ML-r2SCAN+rVV10 gives FeIr$_2$S$_4$(311) (space group No. 227) an ionization potential of 5.25 eV. ML-r2SCAN with HSE06 band edges predicts that a lithium atom occupying a zinc lattice site in Zn$_2$Ge$_2$AsP$_3$ (space group No. 5) (remark: further charges may be stable) has a transition level above valence band (0/-1) of 0.01 eV. ML-r2SCAN+rVV10 gives Ga5Te3Se2Cl5 (space group Pmn21) a hole mass of 1.44 m_e. ML-r2SCAN, quasi-harmonic to first order gives Dy3Pd3Sb4 (space group R3m) a mean linear thermal expansion at 300 K by r2SCAN of 12.7 10⁻⁶/K. ML-r²SCAN predicts that antimony dissolved at low concentration in indium (In) (space group No. 141) has a heat of solution from its element of 0.31 eV. ML-r2SCAN+rVV10 predicts that a-Ca$_{0.48}$Hf$_{0.26}$Zr$_{0.26}$O$_{1.52}$ (remark: a learned potential made the glass) has a Young's modulus of 104 GPa. ML-r²SCAN predicts that Zn$_3$BaS$_4$ (space group No. 215) (T = 300 K) has an isotopically pure lattice thermal conductivity of 3.4 W/(m K). ML-r²SCAN gives Ca4ZrTiNb2O12 (space group P-1) a bulk modulus of 174 GPa.